These calculated values have been blurred a little, so none is exact

polar orthorhombic hafnium(IV) oxide in Pca2₁, complex of C replacing O and La replacing Hf | approximate hybrid DFT (HSE06) | E_bind (energy cost of separating the pair) for C_{O}⁻ + La_{Hf}⁻ ⇌ (C_{O}–La_{Hf})²⁻ 0.13 eV